Predictions of a model fitted to DFT for possibly hypothetical materials (not simulated directly)

| formula | space group | method | result |
|---|---|---|---|
| Mn7F16 | R-3 | ML-r2SCAN+U | minimum phonon thermal conductivity 1.04 W/(m K) |
| triclinic C17H15N7O | P-1, triclinic | ML-r2SCAN+rVV10 | predicted minimum direct band gap 2.89 eV |
| orthorhombic Mg2(TiO3)F2 | Pnma, orthorhombic | ML-DFT-r2SCAN | average longitudinal optical (LO) phonon energy 80.2 meV |
| monoclinic CsRb5ZnFeO5 | C2, monoclinic | ML-r2SCAN+U | energy separation to the next conduction band of the same spin 0.91 eV |